Hf in the Ag matrix (T = 600 K) by ML-r²SCAN → free energy of segregation to grain boundaries -0.09 eV
Sn in Pd at 500 K by ML-r²SCAN → free energy of segregation to grain boundaries -0.26 eV
As in the Au matrix (T = 750 K) by ML-r²SCAN → free energy of segregation to grain boundaries -0.38 eV
N in the Cu matrix (T = 400 K) by ML-r²SCAN → free energy of segregation to grain boundaries -0.68 eV
Y in the Cu matrix (T = 700 K) by ML-r²SCAN → free energy of segregation to grain boundaries -1.42 eV
Ca in the Mo matrix (T = 600 K) by ML-r²SCAN → free energy of segregation to grain boundaries -1.48 eV
Se in the Al matrix (T = 900 K) by ML-r²SCAN → free energy of segregation to grain boundaries -0.87 eV
B in the W matrix (T = 400 K) by ML-r²SCAN → free energy of segregation to grain boundaries -3.41 eV
Pb in the Ir matrix (T = 600 K) by ML-r²SCAN → free energy of segregation to grain boundaries -1.31 eV
Sr in the Co matrix (T = 450 K) by ML-r²SCAN → free energy of segregation to grain boundaries -2.00 eV
Mg in the Ru matrix (T = 850 K) by ML-r²SCAN → free energy of segregation to grain boundaries -0.56 eV
Ni in Ru at 650 K by ML-r²SCAN → free energy of segregation to grain boundaries -0.38 eV
Pd in the Ti matrix (T = 750 K) by ML-r²SCAN → free energy of segregation to grain boundaries -0.32 eV
Ge in the Cu matrix (T = 500 K) by ML-r²SCAN → free energy of segregation to grain boundaries -0.39 eV
F in the Cu matrix (T = 450 K) by ML-r²SCAN → free energy of segregation to grain boundaries -0.99 eV
C in hcp Co at 450 K by ML-r²SCAN → free energy of segregation to grain boundaries -0.57 eV
H in the Co matrix (T = 850 K) by ML-r²SCAN → free energy of segregation to grain boundaries -0.20 eV
Ta in the Ti matrix (T = 400 K) by ML-r²SCAN → free energy of segregation to grain boundaries -0.20 eV
Pb in the Ir matrix (T = 900 K) by ML-r²SCAN → free energy of segregation to grain boundaries -1.27 eV
Cl in Al at 700 K by ML-r²SCAN → free energy of segregation to grain boundaries -1.40 eV
Hf in the Cu matrix (T = 850 K) by ML-r²SCAN → free energy of segregation to grain boundaries -0.82 eV
Ca in the Cu matrix (T = 800 K) by ML-r²SCAN → free energy of segregation to grain boundaries -1.33 eV
Re in the Cu matrix (T = 700 K) by ML-r²SCAN → free energy of segregation to grain boundaries -0.26 eV
Sn in Ti at 550 K by ML-r²SCAN → free energy of segregation to grain boundaries -0.23 eV